These calculated values have been blurred a little, so none is exact

Si in Fd-3m, Ge migration by the interstitial mechanism, diamond-cubic, charge 0
functional: approximate HSE
three-dimensional migration energy: 1.06 eV

MgO, interstitial P diffusion, q = -1
functional: approximate r²SCAN
three-dimensional migration energy: 0.9 eV

rutile TiO$_{2}$, interstitial Fe diffusion, q = +3, unpaired electrons: 3
functional: approximate HSE
remark: The test that the top is a first-order saddle didn't settle; If the spin changes on the way, to 5 unpaired electrons, the barrier in r2SCAN could be as low as 0.20 eV; In HSE06 the form with 5 unpaired electrons is 0.30 eV lower, and its own barrier is 0.24 eV
migration barrier along [0 0 1]: 0.91 eV

Ga2O3 in C2/m, In migration by the interstitial mechanism, β-phase, charge +3
functional: approximate r²SCAN
remark: In r2SCAN a form with the displaced host atom further from the guest, or the host further rearranged, lies up to 0.2 eV below the lowest compact form
migration barrier along [0 1 0]: 1.38 eV